Surrogate-model predictions

3C-SiC, B_C-Zn_C pair by ML-predicted HSE06 → neutral binding energy 1.21 eV
Hf0.5Zr0.5O2 in hafnia's polar orthorhombic form, with Hf and Zr in alternate (001) planes, complex of La on the Hf sublattice and substitutional C on the Zr site at nearest-neighbour separation by surrogate HSE06 (remark: shallow levels aren't counted) → position of the -3/-5 level above the VBM 5.04 eV
zinc-blende ZnS (space group F-43m), aluminum substituting for zinc paired with bromine on the sulfur site by surrogate HSE06 → neutral complex dissociation energy 1.35 eV
alpha-SnO (space group P4/nmm), Lu occupying one Sn site with substitutional Si on the Sn site as its nearest neighbour by estimated HSE06 → binding energy associated with Lu_Sn(-1) + Si_Sn(0) → Lu_Sn–Si_Sn(-1) 0.15 eV
monoclinic Ga2O3, Zn_Ga substitution beside Sc in place of one Ga atom by surrogate HSE06 → binding energy when E_F lies at the conduction band's bottom 0.06 eV
HfO2 (space group P21/c), P_int in charge state +3, monoclinic by ML-predicted HSE06 → migration enthalpy 2.72 eV
β-Si3N4, nearest-neighbor pair of a chromium atom at an interstitial site and tin in place of one silicon atom by ML-HSE06 → binding energy for E_F pinned at the valence band's top 0.12 eV
cubic Y2O3 (space group Ia-3), Hf on Y's site next to P on Y's site by surrogate HSE06 → fixed-charge binding energy (q = -1) 0.93 eV
zinc-blende InP (space group F-43m), F_P-O_P pair by ML-HSE06 → binding energy associated with F_P(+1) + O_P(+1) → F_P–O_P(+2) 0.32 eV
cuprite Cu2O, nearest-neighbor pair of the O vacancy and substitutional C on the O sublattice by ML-predicted HSE06 → binding energy for E_F pinned at the conduction band's bottom 0.14 eV
α-quartz SiO2, substitutional As on the Si site with one Na atom in place of a host Si atom as its nearest neighbour by ML-HSE06 (remark: shallow levels aren't counted) → transition level above valence band (+1/0) 1.25 eV
2H-MoS2, complex formed by a vanadium interstitial defect and a Na interstitial defect by ML-estimated HSE → pair binding energy (isolated defects minus complex) for neutral defects 0.27 eV
C (space group Fd-3m), first-neighbour pair formed by the Te_C substitutional defect and Sb substituting for C by ML-HSE06 (remark: shallow levels aren't counted) → ε(+1/0) above the valence band maximum 4.79 eV
zinc-blende SiGe (space group F-43m), Sb_Si-F_i complex, an ordered alloy by ML-estimated HSE06 → binding energy, neutral complex from neutral partners 1.5 eV
anatase TiO2, substitutional Fe on the Ti site next to Sn occupying one Ti site by estimated HSE06 → pair binding energy (Fe_Ti(-2) + Sn_Ti(0) → Fe_Ti–Sn_Ti(-2)) -0.01 eV
orthorhombic Si2N2O, 1NN complex of B substituting for Si with the Cr interstitial by ML-HSE06 → binding energy (positive if they attract) (Fermi level at mid-gap) 1.61 eV